ML-r2SCAN+U predicts that CoO22Ti3V7 in I4/mmm, No. 139 (temp. 300 K) has an isochoric volumetric heat capacity of 2.5 MJ/(m³ K).
ML-r2SCAN gives N2SnSr in P21/c, No. 14 (temp. 300 K) an isochoric volumetric heat capacity of 1.9 MJ/(m³ K).
ML-r2SCAN gives Hf3Mg2O8 in P1, No. 1 (temp. 300 K) an isochoric volumetric heat capacity of 2.6 MJ/(m³ K).
ML-r2SCAN gives O6Sb2Sr in P21/c, No. 14 (temp. 300 K) an isochoric volumetric heat capacity of 2.2 MJ/(m³ K).
ML-r2SCAN+rVV10 predicts that Mo2Te6W in Cm, No. 8 (temp. 300 K) has an isochoric volumetric heat capacity of 1.5 MJ/(m³ K).
ML-r2SCAN+rVV10 gives Br2CSc2 in P-3m1, No. 164 (temp. 300 K) an isochoric volumetric heat capacity of 1.8 MJ/(m³ K).
ML-r2SCAN+rVV10 gives Ag2S3SeSnSr in P1, No. 1 (temp. 300 K) an isochoric volumetric heat capacity of 1.6 MJ/(m³ K).
ML-r2SCAN+U predicts that Ba8Co3Fe2O16 in C2/c, No. 15 (temp. 300 K) has an isochoric volumetric heat capacity of 2.3 MJ/(m³ K).
ML-r2SCAN gives BaGe7P12 in R-3, No. 148 (temp. 300 K) an isochoric volumetric heat capacity of 1.6 MJ/(m³ K).
ML-r2SCAN predicts that Ba2Er2O9Sr in Cmc21, No. 36 (temp. 300 K) has an isochoric volumetric heat capacity of 2.3 MJ/(m³ K).
ML-r2SCAN+rVV10 predicts that Ag2CdS4Si in Pna21, No. 33 (temp. 300 K) has an isochoric volumetric heat capacity of 1.7 MJ/(m³ K).
ML-r2SCAN gives SSe2ZnZr in Fdd2, No. 43 (temp. 300 K) an isochoric volumetric heat capacity of 1.6 MJ/(m³ K).
ML-r2SCAN predicts that S3VY in Pnma, No. 62 (temp. 300 K) has an isochoric volumetric heat capacity of 2.0 MJ/(m³ K).
ML-r2SCAN predicts that Sc2ZrPt4Sb4 in I-42m (at 300 K) has an isochoric volumetric heat capacity of 1.8 MJ/(m³ K).
ML-r2SCAN gives CaFGa2KO6Zn2 in P-31c, No. 163 (temp. 300 K) an isochoric volumetric heat capacity of 2.4 MJ/(m³ K).
ML-r2SCAN gives La2S5SrZn in I4/mcm, No. 140 (temp. 300 K) an isochoric volumetric heat capacity of 1.6 MJ/(m³ K).
ML-r2SCAN predicts that Ca2PbO4 in Pbam (at 300 K) has an isochoric volumetric heat capacity of 2.5 MJ/(m³ K).
ML-r2SCAN predicts that O3Pd2Zn in Pmmn, No. 59 (temp. 300 K) has an isochoric volumetric heat capacity of 2.7 MJ/(m³ K).
ML-r2SCAN gives GaO6Y3 in Cmc21, No. 36 (temp. 300 K) an isochoric volumetric heat capacity of 2.5 MJ/(m³ K).
ML-r2SCAN predicts that F6Li2Pb in P-31m, No. 162 (temp. 300 K) has an isochoric volumetric heat capacity of 3.1 MJ/(m³ K).
ML-r2SCAN+U gives Ni7TiO16 in P-3m1 (at 300 K) an isochoric volumetric heat capacity of 2.7 MJ/(m³ K).
ML-r2SCAN predicts that MgMn5Se6 in C2, No. 5 (temp. 300 K) has an isochoric volumetric heat capacity of 1.8 MJ/(m³ K).
ML-r2SCAN+rVV10 predicts that Bi2S5 in C2/m, No. 12 (temp. 300 K) has an isochoric volumetric heat capacity of 1.5 MJ/(m³ K).
ML-r2SCAN gives Ruddlesden–Popper O7Ru2Sr3 in I4/mmm, No. 139 (temp. 300 K) an isochoric volumetric heat capacity of 2.6 MJ/(m³ K).